Machine-learning estimates, not calculations

## 2H-WS2 (P63/mmc), Al on W's site next to Sc on W's site
estimated HSE06 results
remark: shallow levels aren't counted
transition level above valence band (-3/-4): 1.42 eV

## Hf0.5Zr0.5O2 in hafnia's polar orthorhombic form, with Hf and Zr in alternate (001) planes, complex of beryllium substituting for zirconium and nitrogen substituting for oxygen
surrogate HSE06 results
remark: shallow levels aren't counted
location of ε(+1/0) above the valence band edge: 2.53 eV